According to ML-r2SCAN, hexagonal Zr3PdIn3Si2 (space group P-62m, #189) has a lowest plasmon energy of 14.9 eV.

At the ML-r2SCAN level, MgZrIr2 (space group P4/mmm) shows a lowest plasmon energy of 14.6 eV.

According to ML-r2SCAN, Mo8Si15 (space group I4/mmm) has a lowest plasmon energy of 21.7 eV.

According to ML-r2SCAN, hexagonal Ti3MnAl8Ni3Pd3 (space group P63/m, #176) has a lowest plasmon energy of 16.8 eV.